Rough figures, taken from calculations and perturbed at random.

This section concerns the Al_Ga-Fe_Ga complex in wurtzite GaN (P6_3mc), whose Eb (energy released on pairing) for neutral pair from neutral constituents in approximate hybrid DFT (HSE06) is -0.1 eV.
Question: For interstitial calcium diffusion in ZnGaInO4 (P2/m, ordered crystalline, doubly positive), what is the upper-bound migration energy Em parallel to the (1 0 -1) plane in approximate DFT (r2SCAN)? Answer: about 1.9 eV.
Our approximate HSE06 + spin-orbit coupling estimate of the conduction band discontinuity ΔEc (positive if higher in In0.375Al0.625As0.4375P0.5625) for the GaAs1−xPx (x = 0.6875)/In0.375Al0.625As0.4375P0.5625 interface grown on GaAs(001) is about 0.0 eV.
The approximate HSE06 + spin-orbit coupling number for the conduction band discontinuity ΔEc (positive if higher in MgS0.0625Se0.5625Te0.375) of Hg0.25Cd0.75Se/MgS0.0625Se0.5625Te0.375 on GaSb(001) is about 1.51 eV.
With approximate r2SCAN+rVV10 with HSE06 band edges, the Ec − EF at the interface for Fm-3m CoSi2(111) on C2/c Y2SiO5(20-1) (remark: this method failed a lab check: a barrier's change between two metals on one substrate) is 1.8 eV.
The value we adopt for the approximate hybrid DFT (HSE06) peak energy of the highest guest-atom jump of germanium-vacancy-assisted migration of germanium-site silicon in GeO2 (P4_2/mnm, rutile, net charge -4) is 2.4 eV.
